# Output of a DFT surrogate for possibly hypothetical materials (not simulated directly)

- B2O3 in P21/c: ML-r2SCAN, averaged at 300 K, over all directions avg. mh* 5.7 m₀
- amorphous 43HfO₂-34WO₃-13GeO₂-10TiO₂ (mol%): ML-r2SCAN+rVV10 (remark: a learned potential made the glass) mass density 6.53 g/cm³
- Co₂CuTi in P4/mmm, (212) surface plane: ML-r2SCAN meta-GGA work function φ 4.30 eV
- amorphous 85.7SiO₂-9.7Al₂O₃-4.6La₂O₃ (mol%): ML-r2SCAN meta-GGA (remark: a learned potential made the glass) predicted bandgap with tail states 4.45 eV
- Si0.1875Ge0.6875Sn0.125/GaAs on Al0.75Ga0.25P(001): ML-HSE06 with spin–orbit coupling (remark: this method failed a lab check) CBO (GaAs − Si₀.₁₈₇₅Ge₀.₆₈₇₅Sn₀.₁₂₅) 0.35 eV
- Ge₂SnY in P4/mmm, (111) surface plane: an ML model of the study of adsorption in HSE06+D4 (starting from r2SCAN's structures) adsorption energy E_ads of H₂O calculated using HSE06 with the D4 dispersion correction -0.68 eV
- P₄Pd₄Zr₅ in I4/m: ML-r2SCAN meta-GGA E_f -1.18 eV per atom
- FeTe in bilayer form: ML-r2SCAN+rVV10 (remark: this method failed a lab check) separation energy per unit area 0.324 J/m^2
- Ba₇Nb₄RbS₂₄Sc₄ in P-4m2, neutral vacant sulfur site, S-rich: ML-r2SCAN meta-GGA ΔEf -0.04 eV
- AlZn4NiSnPt in P-3m1: ML-r2SCAN meta-GGA G 42.4 GPa
- akermanite Ca₂MgO₇Si₂: ML-r2SCAN meta-GGA electron effective mass m* 0.49 m₀
- Al₁₀N₃₀O₉Si₁₈SrY in P1: ML-r2SCANh (remark: without LO-TO splitting) maximum zone-center phonon frequency (no LO-TO splitting) 1112 cm^-1